Estimates from a network trained on simulations for real and hypothetical materials (not simulated directly):

## NiBi₂/Ge (111) stack
ML-r2SCAN with HSE06 band edges results
remark: this method failed a lab check
Schottky barrier height for electrons: 0.64 eV

## TiCr₂/β-Ga₂O₃ (100) stack
ML-r2SCAN with HSE06 band edges results
remark: this method failed a lab check
Schottky barrier height for electrons: 0.21 eV

## ScZn₁₂/c-BN (001) stack
ML-r2SCAN with HSE06 band edges results
remark: this method failed a lab check
Schottky barrier height for electrons: 3.19 eV

## Nb₃Pt/GaN (10-10) stack
ML-r2SCAN with HSE06 band edges results
remark: this method failed a lab check
Schottky barrier height for electrons: 0.86 eV